# Predictions of a model fitted to DFT for possibly hypothetical materials

Crystal & Method & Interfacial energy σ [J/m²] \\
\hline
Zr$_2$Ga/InGaAs$_2$ (001) metal-semiconductor junction & ML-r²SCAN & -0.3 \\
MgB$_2$/InP (110) metal-semiconductor junction & ML-r²SCAN & 0.8 \\
LaSi/AlN (0001) metal-semiconductor junction & ML-r²SCAN & 1.7 \\
ZrSi$_2$/AlGaN$_2$ (10-10) metal-semiconductor junction & ML-r²SCAN & 0.9 \\
TaB/GaP (001) metal-semiconductor junction & ML-r²SCAN & 1.7 \\
NbB$_2$/InGaAs$_2$ (001) metal-semiconductor junction & ML-r²SCAN & 1.4 \\
Ni/β-Ga$_2$O$_3$ (100) metal-semiconductor junction & ML-r²SCAN & 2.2 \\
MgEr/Si (110) metal-semiconductor junction & ML-r²SCAN & -0.6 \\
PtSb on 3C-SiC(001) & ML-r²SCAN & 0.9 \\
CoSn$_2$/GaP (001) metal-semiconductor junction & ML-r²SCAN & 0.8 \\
YSb/β-Ga$_2$O$_3$ (010) metal-semiconductor junction & ML-r²SCAN & -1.3 \\
Sc2Pt on GaSb(110) & ML-r²SCAN & -0.1 \\